The numbers that follow are not calculations or measurements: all are machine-learned estimates of what the specified method would give. Some random noise has been added.

The ML-predicted DFT (r2SCAN) prediction for the segregation energy per dopant atom of substitutional Zn at the interface of Si(111) with an overlayer of Ta2B (remark: an idealized interface) is -1.75 eV.
When the Zr_Ge–C_Ge center in zinc blende SiGe (ordered mixed crystal) is treated with ML-predicted hybrid DFT (HSE06), the binding energy Eb for neutral pair from neutral constituents (positive if bound) is 0.4 eV.
The binding energy of the complex for neutral defects (isolated defects minus complex) obtained with ML-predicted hybrid DFT (HSE06) for the Li<sub>Ge</sub>–Cr<sub>i</sub> center in zinc-blende SiGe (ordered arrangement of the alloy atoms) is 2.54 eV.
The ML-predicted hybrid DFT (HSE06) functional places the total binding energy for a dopant-vacancy complex of composition GeSe2V in diamond cubic silicon (remark: all defects neutral) at 6.0 eV.
In ML-predicted hybrid DFT (HSE06), the binding energy (positive if they attract) (between neutral defects) associated with a Be–Ru defect pair (Be_W–Ru_i) in 2H-tungsten disulphide (P63/mmc) is about 3.3 eV.
Based on ML-predicted DFT (r2SCAN), the segregation energy (dopant energy at the best interface site minus that inside the semiconductor) for substitutional B where CaGe meets Ge(110) (remark: an idealized interface) is estimated at -0.71 eV.
Based on ML-predicted hybrid DFT (HSE06), the complex binding energy (> 0 is attractive) for neutral pair from neutral constituents for Co_i–H_Sb in zinc-blende gallium antimonide (F-43m) is estimated at 1.8 eV.
For substitutional Be on the Si site sitting between the GdSi2 (ThSi2 type) film and the Si(110) surface (remark: an idealized interface), the segregation energy (minimum dopant energy over interface sites minus its energy within the semiconductor) expected from ML-predicted DFT (r2SCAN) is about -1.78 eV.
Applied to the Co_i defect at the interface of Si(001) with an overlayer of Li (remark: an idealized interface), ML-predicted DFT (r2SCAN) gives the segregation energy as about -0.9 eV.
[ML-predicted hybrid DFT (HSE06)] The binding energy E_b (neutral defects, > 0 is attractive) for the Bi_{Si}–Au_{Si} complex in Si is 1.36 eV.
If you need the Eb (> 0 is attractive) for neutral defects for Ru_Al-N_As in zinc blende AlAs (No. 216), ML-predicted hybrid DFT (HSE06) gives -0.1 eV.
For a cluster of one N and two Se substituted next to a vacancy in silicon-I, we find the ML-predicted hybrid DFT (HSE06) total association energy (energy released when the vacancy and all dopants come together, all species neutral) to be 8.1 eV.
